At the ML-HSE06 hybrid DFT level, tetragonal SrCa2HfZr2N6(101) (P4/nmm) (from the bulk band edges) shows a valence band maximum below the vacuum level of 3.44 eV. According to ML-HSE06 hybrid DFT, trigonal ZnMg2As2(0001) (P-3m1) (from the bulk band edges) has a valence band maximum below the vacuum level of 4.07 eV. According to ML-r2SCAN meta-GGA, monoclinic tribarium tungstate(010) (P21/c) (from the bulk band edges) has a valence band maximum below the vacuum level of 5.38 eV. At the ML-r2SCAN meta-GGA level, the (31-1) surface of CdCO3·H2O (C2/c) (from the bulk band edges) shows a valence band maximum below the vacuum level of 7.15 eV. According to ML-HSE06 hybrid DFT, orthorhombic H7IrC8NO3(010) (Cmm2) (from the bulk band edges) has a valence band maximum below the vacuum level of 5.64 eV. According to ML-HSE06 hybrid DFT, the (0001) surface of NaCaTa3F18 (P-3c1) (from the bulk band edges) has a valence band maximum below the vacuum level of 11.59 eV. According to ML-HSE06 hybrid DFT, monoclinic RaSe3O10(100) (P21/c) (from the bulk band edges) has a valence band maximum below the vacuum level of 9.46 eV. At the ML-r²SCAN+U level, the (01-2) surface of Ba2CoWO6 (P-1) (from the bulk band edges) shows a valence band maximum below the vacuum level of 5.14 eV. According to ML-HSE06 hybrid DFT, tetragonal Nb2Zn7SnAs14S8(102) (I-42d) (from the bulk band edges) has a valence band maximum below the vacuum level of 5.34 eV. At the ML-HSE06 hybrid DFT level, rhombohedral HgGa2Se2(11-20) (R-3m) (from the bulk band edges) shows a valence band maximum below the vacuum level of 5.53 eV. At the ML-r2SCAN meta-GGA level, the (01-11) surface of PbAl2Sb2O7 (R32) (from the bulk band edges) shows a valence band maximum below the vacuum level of 6.25 eV. According to ML-HSE06 hybrid DFT, triclinic K2EuIO6(10-2) (P1) (from the bulk band edges) has a valence band maximum below the vacuum level of 5.85 eV. According to ML-HSE06 hybrid DFT, monoclinic HfMg2Bi6Te2O19(101) (P21/c) (from the bulk band edges) has a valence band maximum below the vacuum level of 6.66 eV. According to ML-HSE06 hybrid DFT, the (011) surface of Ag2PS3 (P212121) (from the bulk band edges) has a valence band maximum below the vacuum level of 6.07 eV. According to ML-r²SCAN+rVV10, tetragonal BaGe2TeSe4(100) (I4122) (from the bulk band edges) has a valence band maximum below the vacuum level of 5.62 eV. At the ML-HSE06 hybrid DFT level, triclinic As8Se3S9(110) (P-1) (from the bulk band edges) shows a valence band maximum below the vacuum level of 6.00 eV.